This document contains no calculations or measurements, only machine-learned estimates of what each named method would give. Some random noise has been added.

For the total cluster binding energy for a complex of one vacancy and two As and two Bi on adjoining lattice sites in diamond-cubic Ge (remark: all defects neutral), the surrogate hybrid DFT (HSE06) value is 6.19 eV.
Next is the complex formed by a B interstitial and a Fe interstitial in Ge, where surrogate hybrid DFT (HSE06) puts the binding energy (positive if they attract) (between neutral defects) at 2.6 eV.
If you need the film-substrate work of separation (including relaxation, with the impurity remaining on the surface where it is more stable) for the interface between Sc (0001) and B-terminated aluminium diboride-type ZrB2 (0001) containing 4.9e14 atoms/cm² of N (remark: this method has passed no lab check, and failed one on pairs that react), surrogate r2SCAN+rVV10 gives 5.5 J/m2.
The table lists the surrogate DFT (r2SCAN) segregation energy per dopant atom for the N_i defect at the boundary between Ge (100) and a film of Pt3Si (remark: an idealized interface) as -1.96 eV.
The association energy (positive if bound) for neutral defects that surrogate hybrid DFT (HSE06) assigns to the vanadium interstitial paired with substitutional nitrogen in diamond-cubic Ge is about 3.4 eV.
Result for fluorite-type SrF2 (110) coated with Ru (0001), with an amount of Mg equivalent to 0.20 ML at the boundary (remark: this method failed a lab check: a work of adhesion's change between two substrates), surrogate r2SCAN+rVV10 level, film-substrate work of separation (including relaxation, with the impurity remaining on the surface where it is more stable): about 1.6 J/m2.
For Cu at a site normally held by Te and the Te monovacancy on neighbouring sites in monolayer MoTe2, the surrogate hybrid DFT (HSE06) pair binding strength (energy by which the neutral pair lies below its separate neutral constituents) is about 0.4 eV.
Modelling a vacancy–arsenic defect pair (VTe–AsCd) in zinc-blende cadmium telluride (F-43m) with surrogate hybrid DFT (HSE06), one finds that the binding energy Eb (energy released on pairing) for neutral pair from neutral constituents is about 1.3 eV.
In surrogate hybrid DFT (HSE06), the binding energy E_b for neutral defects (positive = bound) associated with H on O's site next to interstitial Mo in wurtzite BeO (P63mc) is about 3.61 eV.
According to surrogate r2SCAN+rVV10, the relaxed work of separation (cost per unit area of detaching the film, with the impurity on the more favourable face) for SiC (11-20) (4H type) covered first with Mn at a dose of 6.5e14 cm^-2 and then with CuAu (101) (remark: this method failed its lab check) equals 2.80 J/m2.
If surrogate DFT (r2SCAN) is used for the VIr3 (relaxed from COD 1538096)/Si (111) heterointerface hosting an extra N atom between lattice sites (remark: an idealized interface), the resulting interfacial segregation energy (energy at the preferred interface site, taking the semiconductor interior as zero) is about -1.58 eV.
Note on an interface between ScNi2Ga and Ge (100) containing a substitutional S atom (remark: an idealized interface): segregation energy (energy change on moving the dopant from inside the semiconductor to its most stable interface site) with surrogate DFT (r2SCAN) is -3.0 eV.
The interfacial segregation energy (energy at the preferred interface site, taking the semiconductor interior as zero) that surrogate DFT (r2SCAN) assigns to P occupying one Si site at the plane of contact between HfGe and Si (100) (remark: an idealized interface) is about -1.2 eV.
The predicted impurity-modified work of separation for the interface between Ni (001) and O-terminated delafossite-type PtCoO2 (0001) containing 7.3e14 N atoms per square centimetre (remark: not checked against measurements), using surrogate DFT (r2SCAN), is 1.57 J/m2.
If surrogate DFT (r2SCAN) is used for the Os (0001)/ZrO2-terminated cubic perovskite-type BaZrO3 (001) stack with 0.59 ML of N between the layers (remark: not checked against measurements), the resulting impurity-modified work of separation is 0.73 J/m2.
Note on the Sc interstitial at the plane of contact between GdSi2 and Si (110) (remark: an idealized interface): segregation energy (negative when the best interface site is more stable than a site inside the semiconductor) with surrogate DFT (r2SCAN) is -2.6 eV.
The binding energy Eb (neutral pair from neutral constituents, positive = bound) for a W(Ge)-Be(Ge) pair in zincblende SiGe (ordered alloy structure), according to surrogate hybrid DFT (HSE06), is 0.04 eV.
The predicted relaxed work of adhesion for Cu (111)/ilmenite-type ZnTiO3 (0001) with H impurities at 1.2e15 cm⁻² between film and substrate (remark: this method failed a lab check: a work of adhesion's change between two substrates), using surrogate r2SCAN+rVV10, is about 0.7 J/m2.
